The following values are all machine-learning estimates of the named functional's results, rather than calculations or measurements. Some random noise has been added.

The ML-HSE06 value of the pair binding strength (energy by which the neutral pair lies below its separate neutral constituents) for the nearest-neighbour configuration of the Se_S substitutional defect and Mg occupying one Mo site in monolayer MoS2 is 0.6 eV.
For interstitial Cl at the Hf3Ge2/Si(001) interface (remark: an idealized interface), the energy of segregation (dopant at the optimal interface site minus dopant in the semiconductor) at the ML-r2SCAN level of theory is about -3.4 eV.
Density functional theory with ML-HSE06 puts the defect-pair binding energy for Be at a site normally held by Ge and the Zr interstitial in adjacent positions in the germanium lattice (remark: all defects neutral) at 2.0 eV.
What does ML-HSE06 give for the pair binding energy (energy of the isolated neutral defects minus that of the neutral pair) of a defect pair in zinc-blende BAs with a single vanadium interstitial next to Cl at a site normally held by As? 2.0 eV.
[ML-HSE06] The binding energy (neutral pair relative to its separate neutral parts, positive if bound) for bixbyite Y2O3 with an extra Au atom between lattice sites sitting right next to Te at a site normally held by O is 0.85 eV.
Within ML-HSE06, the interstitial-to-cluster binding energy for Si containing the Mo interstitial attached to a cluster of three Sb substituted next to a vacancy (remark: all defects neutral) comes to about 1.7 eV.
